compound  space group  theory  birefringence
Rb2Cu2ThS4  C2/m  ML-HSE06  0.361
Si₃Sn₂O₁₀  Cmm2, No. 35  ML-r2SCANh, of the electrons alone, at long wavelengths  0.044
BiScTe₃  Pnma, No. 62  ML-r2SCAN and r2SCAN+rVV10  0.408
AgCo4GaS8  F-43m  ML-HSE06  0.000